Estimated by a model fitted to DFT

Zn2V2O7(021) (C2/m) covered by Ni3P(110) (I-4) by surrogate r²SCAN+rVV10 (remark: this method failed a lab check: work of separation) → ideal work of separation 0.77 J/m^2
Au(001)/corundum-type In2O3(01−12) by surrogate r²SCAN+rVV10 (remark: this method failed a lab check: a work of adhesion's change between two substrates) → ideal work of separation 1.31 J/m^2
NdHg(111) (Pm-3m) covered by Ni3Si(110) (Pm-3m) by surrogate r²SCAN+rVV10 → ideal work of separation 3.34 J/m^2
FeAl3Si2(001) (Pbcn) covered by SrMg(100) (Pm-3m) by surrogate r²SCAN+rVV10 → ideal work of separation 2.56 J/m^2
ZrIr3(111) (Pm-3m) covered by SrAg5(0001) (P6/mmm) by surrogate r²SCAN+rVV10 → ideal work of separation 2.98 J/m^2
Pd(111)/Sn-terminated Ti2SnC(0001) by surrogate r²SCAN+rVV10 (remark: this method has passed no lab check, and failed one on pairs that react) → ideal work of separation 3.66 J/m^2
Mg2NF(101) (I41/amd) covered by Bi2Se3(0001) (R-3m) by surrogate r²SCAN+rVV10 → ideal work of separation 0.45 J/m^2
LaInO3(001) (Pnma) covered by PbF2(110) (Fm-3m) by surrogate r²SCAN+rVV10 → ideal work of separation 1.09 J/m^2
Na(100) (Im-3m) covered by Zr9S2(001) (I41/amd) by surrogate r²SCAN+rVV10 → ideal work of separation 1.18 J/m^2
Pnma IrGe(011) on Pm-3m Cu3Au(100) by surrogate r²SCAN+rVV10 → ideal work of separation 3.01 J/m^2
YTaO4(11-1) (P2/c) covered by PtSn2(110) (Fm-3m) by surrogate r²SCAN+rVV10 (remark: this method failed a lab check: work of separation) → ideal work of separation 0.42 J/m^2
CoSn2(101) (I4/mcm) covered by FeNi(100) (P4/mmm) by surrogate r²SCAN+rVV10 → ideal work of separation 2.92 J/m^2
SrCl2(111) (Fm-3m) covered by Si(111) (Fd-3m) by surrogate r²SCAN+rVV10 → ideal work of separation 0.7 J/m^2
Immm V3B4(001) on Pn-3m SiC2N4(100) by surrogate r²SCAN+rVV10 (remark: this method failed a lab check: work of separation) → ideal work of separation 2.53 J/m^2
Pm-3m TiRe(100) on Fd-3m NdMg2(100) by surrogate r²SCAN+rVV10 → ideal work of separation 3.6 J/m^2
P42/mnm CrO2(101) on Pm-3m TiTc(111) by surrogate r²SCAN+rVV10 → ideal work of separation 4.48 J/m^2